Estimates, from a fitted model

For each compound: ML-estimated fundamental band gap [electronvolts]; ML-estimated Debye temperature [K]; ML-estimated electronic dielectric constant; ML-estimated melting point [K]; ML-estimated static permittivity
Cu3SbO0.04S3.96 is 0.86 300 10 920 12.8
GdCd4Fe3O10 (Cm, monoclinic) is 2.18 382 5.2 1500 20.7
CsCu0.8HfAg0.2S3 is 1.63 217 6.2 1400 28.9
GeSb3CuS7 is 1.41 239 10 820 33.8
ordered In1.5Ga0.5O3 is 3.24 449 3.9 2000 10.9
Sr2Mn2Sb2O is 0.70 247 9 1500 17.9
Al0.4Ga0.6SbO4 is 4.11 623 3.8 1700 12.3
ZnI1.6Br0.4O6 is 3.95 231 3.7 670 8.9
Rb2Ni2(SO4)3 is 4.30 385 2.7 1200 6.0
Pb0.4Sn0.6BiO2Cl is 2.39 220 5.5 1000 31.1
Cd0.95Zn0.05Se is 1.76 186 6.1 1500 9.6
ErSbO4 is 4.27 421 3.8 2000 13.3
Ag0.6K1.4Dy2Ti3O10 is 3.07 478 4.7 1700 81
KSb(AgSe2)2 is 1.63 150 7.3 830 12.1
Lu0.6Nd0.4VO4 (I41/amd) is 3.60 397 4.0 2000 11.0
MgP2Ge is 2.08 400 8 1300 10.8
K7.4Na0.6SnSb4 is 0.79 164 6.6 890 10.8
K2.74Na0.26Sb is 1.10 182 5.8 990 10.3
Cd8Te3.5SeS3.5 is 1.53 177 6.3 1400 10.0
K3Bi2Br9 is 2.63 132 4.0 780 13.1
K2LiAl3Se6 is 3.58 207 4.2 1100 8.4
Bi2Fe0.15Se2.7S0.3 is 0.53 169 18 950 72
LiSb is 0.57 217 13 800 21.8
CoSn3P3 is 0.48 352 22 1000 32.8